Estimates, from a fitted model

Columns: ML-estimated index n; ML-estimated heat of formation [eV/atom]; ML-estimated thermal conductivity [W/(m K)]; ML-estimated bulk modulus [GPa]
NaAl3FeP4O16 is 1.6 -2.77 3.23 89
CoCa(SeO3)2 is 1.8 -1.62 2.00 51
Ba3.3Sn0.7As2.6 is 3.3 -1.15 0.86 34.6
K6TeO6 is 1.6 -1.68 1.58 38.8
Cs2Mg2(SO4)3 (P213) is 1.5 -2.19 1.49 40.3
Pr2GeTeO4 is 2.4 -2.78 2.09 100
(SeH4)2PbCl6 is 1.8 -0.57 0.71 13.5
Cs2AgBiCl5.75F0.25 is 2.0 -1.53 0.379 27.5